Machine-learning estimates, not calculations

- YPO₄(100)/HfGeO₄(112) interface: ML-r²SCAN+rVV10 work of separation 2 J m⁻²
- C2/m Ni3Sn4(100) on R-3c Al2O3(11-23): ML-r²SCAN+rVV10 (remark: this method failed a lab check: work of separation) work of separation 1.5 J m⁻²
- PtCoO₂(0001)/SrNbO₃(010) interface: ML-r²SCAN+rVV10 work of separation 3.9 J m⁻²
- Pnma Ru2Si(010) on P4/mmm CuAu(001): ML-r²SCAN+rVV10 work of separation 3.7 J m⁻²